* junction between β-Al1.25In0.5Ga0.25O3 and β-Al0.25In0.25Ga1.5O3, strained to β-Al0.25In0.25Ga1.5O3 (−201): an ML model of a dielectric-dependent hybrid + SOC (remark: this method failed a lab check) conduction band offset ΔEc (positive if lower in the first layer) -0.54 eV
* junction between K0.5Na0.5NbO3 and PbTiO3, strained to PrScO3 (001): an ML model of a dielectric-dependent hybrid + SOC (remark: this method failed a lab check) conduction band offset ΔEc (positive if lower in the first layer) 0.34 eV
* junction between PbHfO3 and Sr0.5Pb0.5Zr0.5Sn0.5O3, strained to Ca0.5Pb0.5SnO3 (001): an ML model of a dielectric-dependent hybrid + SOC (remark: this method failed a lab check) conduction band offset ΔEc (positive if lower in the first layer) 0.82 eV
* junction between NaSbO3 and CaZrO3, strained to SrZr0.25Sn0.75O3 (001): an ML model of a dielectric-dependent hybrid + SOC (remark: this method failed a lab check) conduction band offset ΔEc (positive if lower in the first layer) 3.49 eV